Crystal	Theory	Remark	Static relative permittivity
a-Si0.91Ba0.09O0.317N1.062	ML-r2SCAN meta-GGA	a learned potential made the glass	8.7